Approximate values from a learned model (not simulated directly)

ML-r2SCAN run on (010) MoTiNiO6 surface (Pbcn) finished: energy of occupied surface states above the valence band maximum = 0.132 eV
ML-r2SCAN run on La2Ir2Si (C2/c) finished: Debye temperature T_D = 200 K
ML-r2SCAN+rVV10 with HSE06 band edges run on monoclinic NdS2(100) deposited on cubic RbF(100) (remark: 4f levels left out) finished: CBO (NdS2 relative to RbF) = -3.07 eV
ML-r2SCAN run on NbNaRbOF5 (Pna2_1) finished: phonon free energy at 50 K = 48.2 meV/atom